Estimates, from a fitted model

For each compound: ML-estimated band-gap energy [electron-volts]; ML-estimated enthalpy of formation from the elements [eV/atom]
BaZrS1.2Se1.8: 1.46 -1.99
DyTa3Fe4O15: 2.03 -2.61
K0.95Cs0.05AlSi3O8: 7.54 -3.17
Zn2SiS4: 3.70 -0.97
Cu0.02Fe1.98O3: 2.19 -1.70
SnAg2BeSe4 [I-4]: 1.62 -0.42
Be0.75Mn0.25Cl2: 5.73 -1.67
C3F5H9OSnTe: 3.57 -0.94
Li7Fe2O6: 2.64 -2.00
Ti3Tb2SrS10: 0.85 -1.85
Pb2.6Zr0.4O4: 2.53 -1.54
Ti2Pb3O5F4: 3.43 -2.63
TaNa3Se4: 2.51 -1.13
BaZr0.97H0.03O3: 4.83 -3.68
Sr0.07Pb0.93O: 2.39 -1.26
AgCsS3: 2.14 -0.57
MoMg3N4: 3.10 -0.93
Gd0.96Sm0.04N: 1.34 -1.77
SrTe4Ag3Sm: 1.04 -0.96
AgGa0.95Fe0.05O2: 2.61 -1.45
ZnCa7Si3Cu3O17: 3.01 -2.77
Zn3RbK2Sb2As: 0.94 -0.48
SnNF: 2.63 -1.10
LiYBa4Se6: 2.63 -2.18
AlAsS [P2_1/c]: 1.78 -0.81
CaMoS4: 2.03 -1.06
Cs2.91Rb0.09Sb2I9: 2.00 -0.97
Pb0.91Sn0.09Se: 0.12 -0.49
InP0.54Sb0.46 [F-43m]: 0.56 -0.23
MoCaB4 [Pbam]: 0.54 -0.54
Ba2MgMo0.96W0.04O6: 2.71 -2.91
Er2S2O: 3.15 -2.96